# Machine-learning estimates for real and hypothetical materials (not calculations)

ML-r2SCAN+rVV10 run on 92.5PbO–7.5Lu2O3 glass (mol%) (remark: a learned potential made the glass) finished: formation energy relative to the pure elements = -1.58 eV atom⁻¹
ML-DFT-r2SCAN run on Co75P15Ti4Sr6 glass (remark: a learned potential made the glass) finished: formation energy relative to the pure elements = -0.12 eV atom⁻¹